At the ML-r2SCAN+U level, MnTcO4Cl (C2/m) (remark: without LO-TO splitting) shows a highest zone-center phonon of 947 cm⁻¹.
At the ML-hybrid DFT (HSE06) level, FrMg2PaV2O10 (P3m1) (remark: without LO-TO splitting) shows a highest zone-center phonon of 966 cm⁻¹.
According to ML-DFT (r2SCAN), barium magnesium carbonate (R-3) (remark: without LO-TO splitting) has a highest zone-center phonon of 1451 cm⁻¹.
According to ML-r2SCAN+rVV10, SrSnB2S6 (R-3) (remark: without LO-TO splitting) has a highest zone-center phonon of 836 cm⁻¹.
According to ML-r2SCAN+U, CoZrF6 (R-3) (remark: without LO-TO splitting) has a highest zone-center phonon of 636 cm⁻¹.
At the ML-DFT (r2SCAN) level, MnCdVSe4 (P1) (remark: without LO-TO splitting) shows a highest zone-center phonon of 282 cm⁻¹.
At the ML-DFT (r2SCAN) level, Fe3ScIr2O9 (P63/mcm) (remark: without LO-TO splitting) shows a highest zone-center phonon of 715 cm⁻¹.
At the ML-PBEsol+U level, LiCrGeO4 (P4122) (remark: without LO-TO splitting) shows a highest zone-center phonon of 756 cm⁻¹.
At the ML-r2SCAN+rVV10 level, RbBaSbSe4 (P21/m) (remark: without LO-TO splitting) shows a highest zone-center phonon of 272 cm⁻¹.
At the ML-r2SCAN+U level, FeC2O4·2H2O (C2/c) (remark: without LO-TO splitting) shows a highest zone-center phonon of 3492 cm⁻¹.
According to ML-DFT (r2SCAN), LiZn2GaSiO6 (C2/m) (remark: without LO-TO splitting) has a highest zone-center phonon of 904 cm⁻¹.
At the ML-DFT (r2SCAN) level, Y3Sn2 (Pnma) (remark: without LO-TO splitting) shows a highest zone-center phonon of 183 cm⁻¹.
According to ML-DFT (r2SCAN), Ra2NdAlO5 (P21) (remark: without LO-TO splitting) has a highest zone-center phonon of 778 cm⁻¹.
At the ML-DFT (r2SCAN) level, SrLaC4 (I41/amd) (remark: without LO-TO splitting) shows a highest zone-center phonon of 1767 cm⁻¹.
According to ML-DFT (r2SCAN), calcium erbium sulfide (Pnma) (remark: without LO-TO splitting) has a highest zone-center phonon of 345 cm⁻¹.
At the ML-r2SCAN+rVV10 level, C6H6ClNO2 (P21/m) (remark: without LO-TO splitting) shows a highest zone-center phonon of 3336 cm⁻¹.
According to ML-DFT (r2SCAN), Ag2CrSe2F (P-3m1) (remark: without LO-TO splitting) has a highest zone-center phonon of 309 cm⁻¹.
At the ML-HSE06+D3 level, HfSnSe3 (Pnma) (remark: without LO-TO splitting) shows a highest zone-center phonon of 235 cm⁻¹.
According to ML-r2SCAN+U, Bi3CoO6 (Cmc21) (remark: without LO-TO splitting) has a highest zone-center phonon of 644 cm⁻¹.
According to ML-DFT (r2SCAN), Rb2OsOCl5 (I4mm) (remark: without LO-TO splitting) has a highest zone-center phonon of 844 cm⁻¹.
According to ML-DFT (r2SCAN), AlMoGe (Pnma) (remark: without LO-TO splitting) has a highest zone-center phonon of 363 cm⁻¹.
At the ML-r2SCANh level, In2MgGeS4 (Pmn21) (remark: without LO-TO splitting) shows a highest zone-center phonon of 374 cm⁻¹.
According to ML-r2SCAN+rVV10, HfNbF10 (P-1) (remark: without LO-TO splitting) has a highest zone-center phonon of 796 cm⁻¹.
According to ML-r2SCANh, La2Mg3AsSe3S6 (P1) (remark: without LO-TO splitting) has a highest zone-center phonon of 386 cm⁻¹.